Output of a DFT surrogate:

With ML-r2SCAN+rVV10 with HSE06 band edges, we obtain for Pbam Ru5Si3(010) on Fm-3m HgF2(110) (remark: this method failed a lab check) an electron barrier of -0.20 eV.
With ML-r2SCAN+rVV10 with HSE06 band edges, we obtain for P63/mmc Pt2B(0001) on F-43m TiPtGe(110) (remark: this method failed a lab check) an electron barrier of 1.05 eV.
Calculations on a Hf<sub>3</sub>Si<sub>2</sub>(100) contact to SnO<sub>2</sub>(100), coincidence cell 3 with ML-r2SCAN+rVV10 with HSE06 band edges (remark: this method failed a lab check) yield an electron barrier of -0.59 eV.
With ML-r2SCAN+rVV10 with HSE06 band edges, we obtain for a Hf<sub>3</sub>Ge<sub>2</sub>(110) contact to hexagonal MoTe<sub>2</sub>(0001) (remark: this method failed a lab check) an electron barrier of 0.42 eV.
With ML-r2SCAN+rVV10 with HSE06 band edges, we obtain for Fm-3m Au(110) on Pmc21 AlInN2(100) [wurtzite (11-20)] (remark: this method failed a lab check) an electron barrier of 1.07 eV.
Calculations on a NbP(001) contact to tetragonal HfO<sub>2</sub>(100), coincidence cell 3 with ML-r2SCAN+rVV10 with HSE06 band edges (remark: this method failed a lab check) yield an electron barrier of 1.86 eV.
Calculations on a HfSiS(001) contact to YPO<sub>4</sub>(110) with ML-r2SCAN+rVV10 with HSE06 band edges (remark: this method failed a lab check) yield an electron barrier of 3.55 eV.
Calculations on a BaAg<sub>5</sub>(10-10) contact to TeO<sub>2</sub>(101), coincidence cell 2 with ML-r2SCAN+rVV10 with HSE06 band edges (remark: this method failed a lab check) yield an electron barrier of 1.05 eV.
With ML-r2SCAN+rVV10 with HSE06 band edges, we obtain for a Pt(100) contact to LiC(112) (remark: this method failed a lab check) an electron barrier of 1.11 eV.
Calculations on a WN(0001) contact to GaAs(111)B with ML-r2SCAN+rVV10 with HSE06 band edges (remark: this method failed a lab check) yield an electron barrier of 0.78 eV.
With ML-r2SCAN+rVV10 with HSE06 band edges, we obtain for a MgCu<sub>2</sub>(110) contact to La<sub>2</sub>TiO<sub>5</sub>(100) (remark: this method failed a lab check) an electron barrier of 0.87 eV.
With ML-r2SCAN+rVV10 with HSE06 band edges, we obtain for a Mo<sub>5</sub>Si<sub>3</sub>(101) contact to cubic PbTiO<sub>3</sub>(110) (remark: this method failed a lab check) an electron barrier of 0.20 eV.
Calculations on a cubic NbN(100) contact to Nd<sub>2</sub>O<sub>2</sub>Te(103) with ML-r2SCAN+rVV10 with HSE06 band edges (remark: this method failed a lab check; 4f levels left out) yield an electron barrier of 0.60 eV.
With ML-r2SCAN+rVV10 with HSE06 band edges, we obtain for a TmMg(100) contact to ZnGeP<sub>2</sub>(110) (remark: this method failed a lab check; 4f levels left out) an electron barrier of 0.99 eV.
With ML-r2SCAN+rVV10 with HSE06 band edges, we obtain for a RuAl(111) contact to HfSe<sub>2</sub>(0001) (remark: this method failed a lab check) an electron barrier of 0.17 eV.
With ML-r2SCAN+rVV10 with HSE06 band edges, we obtain for a SrRuO<sub>3</sub>(010) contact to WO<sub>3</sub>(001) (remark: this method failed a lab check) an electron barrier of -0.59 eV.
With ML-r2SCAN+rVV10 with HSE06 band edges, we obtain for a TiTe<sub>2</sub>(0001) contact to PbTe(110) (remark: this method failed a lab check) an electron barrier of 0.32 eV.
Calculations on P63/mmc Pr(0001) on R-3c AlF3(10-11), fit 3 with ML-r2SCAN+rVV10 with HSE06 band edges (remark: this method failed a lab check; 4f levels left out) yield an electron barrier of 2.39 eV.
With ML-r2SCAN+rVV10 with HSE06 band edges, we obtain for a ScGe<sub>2</sub>(010) contact to SrHBr(001) (remark: this method failed a lab check) an electron barrier of 0.86 eV.
Calculations on a ScAl<sub>3</sub>(100) contact to BaS(100) with ML-r2SCAN+rVV10 with HSE06 band edges (remark: this method failed a lab check) yield an electron barrier of 0.34 eV.
With ML-r2SCAN+rVV10 with HSE06 band edges, we obtain for I4/mmm Pt2Si(112) on P312 SrGeTeO6(11-22) (remark: this method failed a lab check) an electron barrier of 1.68 eV.
With ML-r2SCAN+rVV10 with HSE06 band edges, we obtain for a Sr<sub>2</sub>Nb<sub>5</sub>O<sub>9</sub>(001) contact to Ba<sub>2</sub>Bi<sub>2</sub>O<sub>5</sub>(100) (remark: this method failed a lab check) an electron barrier of 0.13 eV.
With ML-r2SCAN+rVV10 with HSE06 band edges, we obtain for Fm-3m Pb(100) on Fm-3m CeO2(111) (remark: this method failed a lab check) an electron barrier of 0.77 eV.
Calculations on a TiN(100) contact to hexagonal MoS<sub>2</sub>(0001) with ML-r2SCAN+rVV10 with HSE06 band edges (remark: this method failed a lab check) yield an electron barrier of 0.30 eV.